# Output of a DFT surrogate for known or invented materials

the Ge3 Sc5 (10-13) surface in P6_3/mcm was studied in ML-DFT-r2SCAN, where its adsorption energy of OOH by r2SCAN equals 0.9 eV.
ML ZrNCl contacted by WSi2(110) was studied in ML-r2SCAN+rVV10, where its unrelaxed work of separation equals 0.4 J/m².
the cubic IrP3(110)/orthorhombic InS(010) interface was studied in ML-r2SCAN+rVV10 with HSE06 band edges, where its valence offset (film less substrate) equals 1.5 eV.
ML HfS2 contacted by Tl(10-10) was studied in ML-r2SCAN+rVV10, where its unrelaxed work of separation equals 0.5 J/m².